Output of a DFT surrogate for possibly hypothetical materials (not calculations).

Within ML-hybrid DFT (HSE06), Be₂Cd₃Sn₅Sb₁₀ (space group I4̄2d, no. 122) is found to have a predicted band-gap energy of 0.50 eV. Within ML-hybrid DFT (HSE06), BaAg₂SnTeSe₃ (space group P1, no. 1) is found to have a predicted band-gap energy of 0.74 eV. Er23MoSbAs7S24 (space group Cm) was studied in ML-hybrid DFT (HSE06) (remark: 4f levels left out), where its predicted band-gap energy equals 0.89 eV. CoTiWO₆ (space group P3̄1c, no. 163) was studied in ML-hybrid DFT (HSE06), where its predicted band-gap energy equals 3.47 eV. Within ML-hybrid DFT (HSE06), LiNi4SnPd2 (space group P4/mmm) is found to have a predicted band-gap energy of 0.00 eV. NiMgO₂ (space group P4/mmm, no. 123) was studied in ML-hybrid DFT (HSE06), where its predicted band-gap energy equals 4.83 eV. Y3AsSe2 (space group Immm) was studied in ML-hybrid DFT (HSE06), where its predicted band-gap energy equals 0.00 eV. Within ML-hybrid DFT (HSE06), AgAlTi₂O₆ (space group C2/c, no. 15) is found to have a predicted band-gap energy of 4.08 eV. Within ML-hybrid DFT (HSE06), Ag₃TcBr₂F₆ (space group P2/c, no. 13) is found to have a predicted band-gap energy of 0.07 eV. Cu₂CdSiTe₄ (space group I4̄2m, no. 121) was studied in ML-GW (G0W0@HSE06), where its predicted band-gap energy equals 1.39 eV. CoPdTiS₄ (space group Imma, no. 74) was studied in ML-hybrid DFT (HSE06), where its predicted band-gap energy equals 0.00 eV. Within ML-hybrid DFT (HSE06), MgZrMn₄Sn₂Se₈ (space group P3̄, no. 147) is found to have a predicted band-gap energy of 0.74 eV. Within ML-hybrid DFT (HSE06), NaAsSeS (space group P2₁, no. 4) is found to have a predicted band-gap energy of 1.60 eV. Within ML-hybrid DFT (HSE06), MgSb₂O₄ (space group R3c, no. 161) is found to have a predicted band-gap energy of 3.87 eV. V₅Sb(PO₄)₆ (space group P1, no. 1) was studied in ML-PBE0, where its predicted band-gap energy equals 2.39 eV. Within ML-hybrid DFT (HSE06), AgMg4Pd2AuO8 (space group Pmmm) is found to have a predicted band-gap energy of 1.37 eV. Zn₃FeGaO₆ (space group R3m, no. 160) was studied in ML-GW (G0W0@r²SCAN), where its predicted band-gap energy equals 2.70 eV. Within ML-hybrid DFT (HSE06), NbON (space group P2₁/c, no. 14) is found to have a predicted band-gap energy of 2.72 eV. AlNbN₂ (space group P6₃mc, no. 186) was studied in ML-hybrid DFT (HSE06), where its predicted band-gap energy equals 0.88 eV. Ba₃CuNb₂O₉ (space group C2/m, no. 12) was studied in ML-hybrid DFT (HSE06), where its predicted band-gap energy equals 3.65 eV. Within ML-hybrid DFT (HSE06), La₈Pd₉Se₁₂ (space group I4̄2d, no. 122) is found to have a predicted band-gap energy of 1.36 eV. SrCaS2 (space group Pmmn) was studied in ML-hybrid DFT (HSE06), where its predicted band-gap energy equals 3.47 eV. Within ML-DD-r²SCANH with spin-orbit coupling, Ag3TaSe4 (space group P-43m) is found to have a predicted band-gap energy of 2.86 eV. Within ML-hybrid DFT (HSE06), Hg₂Pb₂Al₃P (space group R3m, no. 160) is found to have a predicted band-gap energy of 0.00 eV. C4H10N3O5As (space group P3m1) was studied in ML-hybrid DFT (HSE06), where its predicted band-gap energy equals 5.75 eV. Within ML-hybrid DFT (HSE06), Mg₃Bi (space group I4/mmm, no. 139) is found to have a predicted band-gap energy of 0.00 eV. Within ML-hybrid DFT (HSE06), CsFr3Bi2S5 (space group P-3) is found to have a predicted band-gap energy of 2.95 eV. Lu₂MnSe₄ (space group Fd3̄m, no. 227) was studied in ML-GW (G0W0@r²SCAN), where its predicted band-gap energy equals 2.61 eV. Cu₂As₂O₇ (space group Fdd2, no. 43) was studied in ML-hybrid DFT (HSE06), where its predicted band-gap energy equals 4.06 eV. Within ML-hybrid DFT (HSE06), BaCuRuO₆ (space group I2₁2₁2₁, no. 24) is found to have a predicted band-gap energy of 1.48 eV. Within ML-hybrid DFT (HSE06), CdAl₄As₄Te (space group I4̄, no. 82) is found to have a predicted band-gap energy of 2.23 eV. Na₂Ni₂NpSe₄ (space group C2/m, no. 12) was studied in ML-hybrid DFT (HSE06), where its predicted band-gap energy equals 0.71 eV.